* SnNi2Ce2 (Immm, No. 71): ML-r²SCAN unscreened plasma frequency 2.11 eV
* NbPdAl (I4mm): ML-r²SCAN unscreened plasma frequency 4.74 eV
* Ca3Si2Ni6Ge4 (Immm, No. 71): ML-r²SCAN intraband plasma energy at the r2SCAN level 3.89 eV
* Hg3Tl3Yb2 (P63/mmc, No. 194): ML-r²SCAN unscreened plasma frequency 3.75 eV
* Sn4Ni2Sr3 (C2/m, No. 12): ML-r²SCAN unscreened plasma frequency 2.99 eV
* Ba2AuSe (Cmc21, No. 36): ML-r²SCAN+rVV10 unscreened plasma frequency 1.97 eV
* Co3MnTi2 (Cc, No. 9): ML-r²SCAN unscreened plasma frequency 2.58 eV
* Sn2PtSc (Cmce, No. 64): ML-r²SCAN unscreened plasma frequency 3.50 eV